# Values estimated by a neural network for real and hypothetical materials (not calculations)

- tetragonal Pt6InAl in P4/mmm, No. 123: ML-r2SCAN ħω_p,min 4.47 eV
- monoclinic Ti33Ni21SnPt14 in C2/m, No. 12: ML-r2SCAN ħω_p,min 1.64 eV
- hexagonal Ta2Fe3Ru in P63/mmc, No. 194: ML-r2SCAN ħω_p,min 1.81 eV
- orthorhombic lithium monosilicide (LiSi) in Pnma, No. 62: ML-r2SCAN ħω_p,min 2.14 eV
- tetragonal Ni2CuSb in I4/mmm, No. 139: ML-r2SCAN+rVV10 ħω_p,min 6.25 eV
- tetragonal Sc2ZrP3 in P4/mmm, No. 123: ML-r2SCAN ħω_p,min 4.16 eV
- tetragonal Cu15Sn4Ge2Rh4 in I4/mmm, No. 139: ML-r2SCAN ħω_p,min 3.58 eV
- CoPaSe3 in Pnma: ML-r2SCAN ħω_p,min 0.39 eV
- orthorhombic Ti3Mn2V3Ga in Immm, No. 71: ML-r2SCAN ħω_p,min 2.06 eV
- SmMn3B2 in Fmmm: ML-r2SCAN ħω_p,min 2.05 eV
- tetragonal Sc5InSi2 in I4/mcm, No. 140: ML-r2SCAN ħω_p,min 1.57 eV
- Hf3AlCu2Te3S5 in Pmma: ML-r2SCAN+rVV10 ħω_p,min 0.65 eV
- Nd3AuAl3B2 in P-62m: ML-r2SCAN ħω_p,min 2.28 eV
- monoclinic Ca3Mg2Cr in C2/m, No. 12: ML-r2SCAN ħω_p,min 2.45 eV
- Ca3Mg2 in I4/mmm: ML-r2SCAN ħω_p,min 4.58 eV
- orthorhombic Sc3Pd4Cr7 in P21212, No. 18: ML-r2SCAN ħω_p,min 1.22 eV
- triclinic GdAg2Os3Br12O3 in P1, No. 1: ML-r2SCAN+rVV10 ħω_p,min 0.18 eV
- monoclinic Sr5In2GeAu9 in Pc, No. 7: ML-r2SCAN ħω_p,min 2.48 eV
- HfCo2SiC in Cmcm: ML-r2SCAN ħω_p,min 1.76 eV
- In2GaGe9Ir16Pd8 in Pm: ML-r2SCAN ħω_p,min 2.02 eV
- Ba2AgGa in P21/m: ML-r2SCAN ħω_p,min 1.01 eV
- triclinic LaHf6MnGa4AgPd in P1, No. 1: ML-r2SCAN ħω_p,min 1.26 eV
- tetragonal BaRh4Co4 in I4/m, No. 87: ML-r2SCAN ħω_p,min 2.74 eV
- tetragonal Fe2NiAgN in P4/mmm, No. 123: ML-r2SCAN ħω_p,min 2.72 eV
- ScMg3Rh4 in R-3m: ML-r2SCAN ħω_p,min 5.74 eV
- NaSr2Mn2P4 in C2/m: ML-r2SCAN+rVV10 ħω_p,min 0.49 eV
- Au2InGa2 in P63/mmc: ML-r2SCAN ħω_p,min 5.06 eV
- tetragonal YMg6Zn2 in P4/mmm, No. 123: ML-r2SCAN ħω_p,min 5.27 eV
- CaLa2YFe in P4/mmm: ML-r2SCAN ħω_p,min 2.25 eV
- orthorhombic Cr3Rh in Pmmn, No. 59: ML-r2SCAN ħω_p,min 2.03 eV
- Ta5Mn4Fe in P4/mmm: ML-r2SCAN ħω_p,min 2.99 eV
- orthorhombic Zn3GaP7Pt14O7 in Cmcm, No. 63: ML-r2SCAN ħω_p,min 1.08 eV